GaP/Al0.5Ga0.5As heterojunction (substrate: GaP(001)) | ML-HSE06+SOC (remark: this method failed a lab check) | E_v(first layer) - E_v(second layer) -0.42 eV
Hf4Zr8Sc9Ge3 in R-3m, no. 166 | ML-DFT-r2SCAN | shear modulus 47.7 GPa
MgWIn5 in P4/mmm, no. 123 | ML-DFT-r2SCAN | E_form 0.15 eV/atom
V(110) in contact with W-terminated CuAl2-structured W2B(001) | ML-r2SCAN+rVV10 (remark: this method failed a lab check) | interfacial cleavage energy 5.84 J/m2
cubic AlP(110)/trigonal SnSe2(0001) | ML-r2SCAN+rVV10 with HSE06 band edges | E_v(film) - E_v(substrate) -0.06 eV
amorphous Si29.5La3.6B3.3O52.2N11.4 | ML-r2SCAN+rVV10 (remark: a learned potential made the glass) | Young's modulus (Y) 82 GPa
Y3Nb2FeCo15P10 in P21/m | ML-DFT-r2SCAN | shear modulus 115 GPa
Ca4In8CuNi2Ag6(0001) in P63/mmc, no. 194 | ML-DFT-r2SCAN | work function 3.63 eV